Within ML-DFT-r2SCAN, Ca/AlN (0001) is found to have an interface energy per unit area of 1.14 J m⁻². HfSi2/AlGaN2 (10-10) was studied in ML-DFT-r2SCAN, where its interface energy per unit area equals 0.70 J m⁻².